These calculated values have been blurred a little, so none is exact

approximate HSE06 predicts that a nearest-neighbor pair of Zr replacing a Ga atom and Li on the Ga site in β-Ga2O3 has an energy lowering upon pairing, Li_Ga(-1) + Zr_Ga(+1) → Li_Ga–Zr_Ga(0) of 1.01 eV.